Estimates, from a fitted model

For each compound: ML-estimated fundamental gap [eV]; ML-estimated bulk modulus [gigapascals]; ML-estimated Debye temperature [K]
GaZr4Se8, 0.62 62 240
Li4SiS0.4Se3.6, 3.35 31.9 270
HAs0.15N0.85, 4.82 15.3 320
N3 Nb3 O8 Sr3 Te1, 1.90 107 390
K0.96Na0.04F (Fm-3m), 10.37 31.7 330
Cu1.72Bi0.28O, 1.73 82 190
Cs0.25K0.75GeI3, 1.70 12.6 120
V1.442Mo0.618S3, 0.25 100 420